Estimates for ideal, clean interfaces

- thallium fluoride (100) [Pbcm]/calcium molybdate (001) [I41/a] interface: ML-r2SCAN+rVV10 ideal work of separation (W_sep) 0.38 J/m^2
- P6/mmm TiB2(10-11) on F-43m CdSe(111)A: ML-r2SCAN+rVV10 (remark: this method failed a lab check: work of separation) ideal work of separation (W_sep) 1.17 J/m^2